Estimates, from a fitted model

For each compound: ML-estimated average volume per atom [Å³ per atom]; ML-estimated formation enthalpy [eV atom⁻¹]; ML-estimated Debye temperature [K]; ML-estimated maximum zone-centre phonon frequency [wavenumbers]; ML-estimated incompressibility [gigapascals]
Ga2Al2SiO8 10.64, -2.94, 670, 1000, 167
ZnTe2Cl6 28.5, -0.81, 160, 340, 17.3
K12MnBi2Cl2O10 22.4, -1.73, 240, 620, 30.0
K3NbHOCl7 24.7, -1.87, 190, 1200, 14.7
CoB3S3O2 14.73, -1.16, 410, 1300, 48.1
LiBH9C2As 10.11, -0.20, 290, 2900, 12.4
Mn-Cu-Eu compound Mn2CuEu 19.42, -0.08, 230, 230, 52
NaSrZn2P3H2O12 11.07, -2.40, 470, 1900, 70
VP2N3SCl10 25.0, -0.60, 170, 1100, 9.5
Ga3Fe14Pt27 14.22, -0.30, 280, 230, 231
MnTl3Au3SO13 15.12, -0.94, 210, 1000, 61
Sr4PtF6 (strontium platinum fluoride) 17.84, -3.52, 300, 350, 67
CsO9P3Sr 16.05, -2.73, 340, 1200, 40.2
Sr2LiCu3O6 (strontium lithium copper oxide) 12.58, -1.78, 410, 670, 90
MgAsPt 17.62, -0.68, 240, 280, 117
Rb2TaCoO4F 15.80, -2.51, 300, 840, 66
YWSi4 (yttrium tungsten silicide) 16.17, -0.46, 480, 430, 143
orthorhombic Eu2ClCN3 (Cmmm) 16.95, -1.39, 280, 1500, 71
Sc12TaTe4H3 19.76, -0.84, 350, 670, 83
La1.7Y0.3Ga0.33BiS5 24.0, -1.64, 260, 360, 59
LiMnC3N3 13.52, -0.10, 330, 2100, 32.3
Ce-La-Ni compound CeLaNi4 16.36, -0.41, 230, 260, 104
La2P8Ni 19.41, -0.84, 390, 440, 76
Li4CuSO6 (C2/m) 10.15, -2.00, 490, 1200, 57
Sr3Tl2C3O9F2 14.82, -2.33, 290, 1500, 54
K2RbYCl6 (potassium rubidium yttrium chloride) 32.2, -2.44, 190, 290, 16.4
Tl2SI6 37.9, -0.24, 100, 270, 15.8
RbErLa6S11 (rubidium erbium lanthanum sulfide) 25.0, -2.41, 260, 340, 65
Ge(Hg2S3)2 23.4, -0.29, 170, 390, 40.5
K2NaBAs2 29.2, -0.43, 190, 1000, 18.0
BaVBO4F2 13.02, -3.02, 370, 1400, 62
Sr6Si2H6O13 12.52, -2.62, 400, 2600, 65